Estimated by a model fitted to DFT

At the estimated r2SCAN+rVV10 level, rock-salt TbAs(100) deposited on tetragonal Sr₂Nb₅O₉(001) shows a work of interfacial separation of 1.79 J/m^2.
According to estimated r2SCAN+rVV10, rhombohedral Ca₂PI(0001) deposited on rhombohedral TlBiS₂(01-12) has a work of interfacial separation of 0.84 J/m^2.
At the estimated r2SCAN+rVV10 level, hcp Os(0001) deposited on hexagonal LiO(0001) (remark: this method failed a lab check: work of separation) shows a work of interfacial separation of 1.09 J/m^2.
At the estimated r2SCAN+rVV10 level, B2 TbMg(110) deposited on CsCl-type LiTl(110) shows a work of interfacial separation of 1.44 J/m^2.
According to estimated r2SCAN+rVV10, cubic HfN(100) deposited on hexagonal SrAs(10-10) (remark: this method failed a lab check: work of separation) has a work of interfacial separation of 1.42 J/m^2.
At the estimated r2SCAN+rVV10 level, AlB2-type YSi₂(11-20) deposited on wurtzite-stannite Cu₂ZnSiS₄(010) (remark: this method failed a lab check: work of separation) shows a work of interfacial separation of 0.76 J/m^2.
At the estimated r2SCAN+rVV10 level, trigonal Sc₂C(01-11) deposited on trigonal Li₂ZrF₆(10-10) (remark: this method failed a lab check: work of separation) shows a work of interfacial separation of 0.56 J/m^2.
At the estimated r2SCAN+rVV10 level, TaN(11-20) (P-6m2) deposited on fcc Pt(110) shows a work of interfacial separation of 4.78 J/m^2.
At the estimated r2SCAN+rVV10 level, orthorhombic Cu₂SnTe₃(010) deposited on rhombohedral CsGeI₃(11-20) (remark: this method failed a lab check: work of separation) shows a work of interfacial separation of 0.28 J/m^2.
At the estimated r2SCAN+rVV10 level, trigonal SiTe₂(0001) deposited on cubic MgAu(110) shows a work of interfacial separation of 0.98 J/m^2.
At the estimated r2SCAN+rVV10 level, hexagonal Sm(0001) deposited on tetragonal MnIr(110) shows a work of interfacial separation of 3.44 J/m^2.
According to estimated r2SCAN+rVV10, hexagonal SrCuAs(11-20) deposited on orthorhombic GeS(100) has a work of interfacial separation of 0.78 J/m^2.
According to estimated r2SCAN+rVV10, hexagonal Zr(0001) deposited on monoclinic ZnWO₄(110) (remark: this method failed a lab check: work of separation) has a work of interfacial separation of 3.6 J/m^2.
At the estimated r2SCAN+rVV10 level, F-43m CuBr(111)A on F-43m GaAs(111)B shows a work of interfacial separation of 1.33 J/m^2.
At the estimated r2SCAN+rVV10 level, Fd-3m LaPt2(100) on Fd-3m NdPt2(100) shows a work of interfacial separation of 3.85 J/m^2.
According to estimated r2SCAN+rVV10, P-6m2 TaN(10-10) on I4/mcm TlInSe2(211) (remark: this method failed a lab check: work of separation) has a work of interfacial separation of 0.59 J/m^2.
According to estimated r2SCAN+rVV10, monoclinic Lu₂WO₆(001) deposited on cubic CaF₂(110) has a work of interfacial separation of 1.81 J/m^2.
According to estimated r2SCAN+rVV10, P42/mnm SnO2(101) on Cmc21 Si2N2O(100) has a work of interfacial separation of 3.36 J/m^2.
According to estimated r2SCAN+rVV10, cubic Laves phase HfMo₂(100) deposited on cubic LuMg(100) has a work of interfacial separation of 4.25 J/m^2.
According to estimated r2SCAN+rVV10, Pa-3 CuS2(100) on I4/mmm In(001) has a work of interfacial separation of 0.87 J/m^2.
According to estimated r2SCAN+rVV10, Im-3m Cr(100) on F-43m NbRuSb(110) (remark: this method failed a lab check: work of separation) has a work of interfacial separation of 2.66 J/m^2.
According to estimated r2SCAN+rVV10, cubic ZrRu(110) deposited on hexagonal PrBr₃(10-10) (remark: this method failed a lab check: work of separation) has a work of interfacial separation of 0.76 J/m^2.
At the estimated r2SCAN+rVV10 level, cubic PtAl(110) deposited on PbFCl-type LaSF(001) (remark: this method failed a lab check: work of separation) shows a work of interfacial separation of 1.29 J/m^2.
According to estimated r2SCAN+rVV10, cubic MgPd(110) deposited on monoclinic HfSe₃(001) (remark: this method failed a lab check: work of separation) has a work of interfacial separation of 1.14 J/m^2.
According to estimated r2SCAN+rVV10, cubic CsH(100) deposited on rhombohedral BaGeF₆(10-10) has a work of interfacial separation of 0.41 J/m^2.
At the estimated r2SCAN+rVV10 level, cubic Sc₃InN(100) deposited on α-Al(110) shows a work of interfacial separation of 2.07 J/m^2.
According to estimated r2SCAN+rVV10, cubic Ir₃Ge₇(110) deposited on hexagonal SrAs(10-10) (remark: this method failed a lab check: work of separation) has a work of interfacial separation of 1.73 J/m^2.
At the estimated r2SCAN+rVV10 level, orthorhombic LaRh(001) deposited on cubic InP(100) (remark: this method failed a lab check: work of separation) shows a work of interfacial separation of 2.88 J/m^2.
According to estimated r2SCAN+rVV10, cubic LiBr(100) deposited on scheelite-type SrZnF₄(001) has a work of interfacial separation of 0.86 J/m^2.
According to estimated r2SCAN+rVV10, P-62m TaN(10-10) on Pm-3m BaNbO3(100) has a work of interfacial separation of 3.39 J/m^2.
At the estimated r2SCAN+rVV10 level, CsCl-type NdCd(110) deposited on hexagonal TaSi₂(10-10) shows a work of interfacial separation of 2.78 J/m^2.
According to estimated r2SCAN+rVV10, cubic Nb₃Pt(110) deposited on CsCl-type TlCl(100) (remark: this method failed a lab check: work of separation) has a work of interfacial separation of 1.44 J/m^2.